These calculated values have been blurred a little, so none is exact.

Applied to a defect pair of a nitrogen atom occupying an oxygen lattice site and a silicon atom occupying a hafnium lattice site in HfO₂ (hafnium oxide) (Pca2₁, orthorhombic), approximate HSE06 gives the (+1/−1) defect level above the top of the valence band as 1.98 eV.
Approximate HSE06 predicts the (+1/0) defect level below the bottom of the conduction band for In on Hf's site next to interstitial Li in monoclinic HfO2 (P21/c) to be 5.4 eV.
The E_bind (neutral pair from neutral constituents, positive means attraction) obtained with approximate HSE06 for a defect pair of a lithium atom occupying a magnesium lattice site and a sodium atom occupying a magnesium lattice site in MgO (magnesium oxide) (Fm3̄m, cubic) is 0.26 eV.
The approximate r2SCAN data give the upper bound on the 3D migration barrier for iron diffusing interstitially in 4H-SiC (charge state 0, unpaired electrons: 2) as about 3.6 eV.
For a defect pair of a fluorine atom occupying an oxygen lattice site and a vacant oxygen site in wurtzite BeO (P6₃mc, hexagonal), the (+1/0) defect level above the top of the valence band expected from approximate PBE0 is 7.29 eV.
If you need the Ec − EF at the interface for CuZn(110) on a wurtzite-type AlN(101̄0) substrate, approximate r²SCAN+rVV10 with HSE06 band edges gives about 3.42 eV.
For B in place of Ge or Si at the interface of Ge on Si(110) (1.59×10¹⁴ per cm²), the partitioning energy (bulk Ge minus bulk Si) expected from approximate HSE06 is -0.7 eV.
In approximate r²SCAN+rVV10 with HSE06 band edges, the conduction band step from Gd₂Ti₂O₇ to MgPdF₆ associated with R-3 MgPdF6(01-12) on Fd-3m Gd2Ti2O7(100) (remark: 4f levels left out) is -3.32 eV.
Modelling O replacing N at the interface between In₀.₂₅Ga₀.₇₅N and the GaN(0001) substrate (impurity sheet density 2.85×10¹⁴ cm⁻²) with approximate r2SCAN, one finds that the bulk-to-interface segregation energy ΔE_seg (GaN bulk reference) is about -0.53 eV.
Approximate r2SCAN predicts the E_bind ((Nb_Hf–Nᵢ) (q = -4) formed from Nb_Hf (q = -1) + Nᵢ (q = -3), positive means attraction) for a defect pair of a niobium atom occupying a hafnium lattice site and interstitial nitrogen in monoclinic HfO₂ (P2₁/c, monoclinic) (remark: Nb_Hf–N_i can rearrange into a lower defect; N_i(-3) can rearrange into a lower defect; the host may rearrange around N_i(-3); N_i can rearrange into a lower defect) to be 0.12 eV.
We consider Bi2Te2S on SnS2 (remark: this method failed a lab check: barrier for holes), for which the approximate r²SCAN+rVV10 with HSE06 band edges valence band step from Bi₂Te₂S to SnS₂ is about -1.45 eV.
Turning to a Σ13(510) Mo grain boundary with O at interstitial site 1, the approximate r2SCAN grain boundary segregation energy per defect amounts to about -2.26 eV.
